Surrogate-model predictions for materials that may not exist:

Y3Al4Ga3Co2O18 (Cmmm) / ML-HSE06 / estimated band gap: 4.35 eV
LiSrCoF6 (P21/c) / ML-HSE06 / estimated band gap: 4.34 eV
C3H4CuN3S (C2/c) / ML-HSE06 / estimated band gap: 3.77 eV
LaYGa2O6 (Pmn21) / ML-HSE06 / estimated band gap: 5.58 eV
CaBe5P4 (P63mc) / ML-HSE06 / estimated band gap: 0.91 eV
Zr4InAlN2 (P-6m2) / ML-HSE06 / estimated band gap: 0.00 eV
TmLiGe (P-62m) / ML-HSE06 (remark: 4f levels left out) / estimated band gap: 0.00 eV
Y2BiS (R-3m) / ML-HSE06 / estimated band gap: 0.00 eV
La2FePdN (P4/mmm) / ML-HSE06 / estimated band gap: 0.00 eV
NdAlGe2O7 (Cmc21) / ML-HSE06 (remark: 4f levels left out) / estimated band gap: 5.07 eV
BaY2S3 (Immm) / ML-HSE06 / estimated band gap: 0.00 eV
MnAs4SeS6 (Pm) / ML-HSE06 / estimated band gap: 1.59 eV